ML estimates for known or invented materials

[ML-r2SCAN+rVV10] In₃AgBi₆S₁₄ (space group R3m, rhombohedral): average lattice thermal conductivity κL at 300 K without isotope scattering (Boltzmann transport equation, r2SCAN) = 0.83 W/m-K